Surrogate-model predictions

Calculations on tellurium replacing an oxygen atom paired with zinc in place of one indium atom in bixbyite In2O3 (space group Ia-3) with surrogate HSE06 (remark: shallow levels aren't counted) yield a transition level for +3/+1 relative to the VBM of 1.31 eV.
Calculations on the Ga-on-N substitution next to the Sr_Si substitutional defect in orthorhombic Si2N2O with ML-HSE06 (remark: shallow levels aren't counted) yield a transition level above valence band (+2/+1) of 1.02 eV.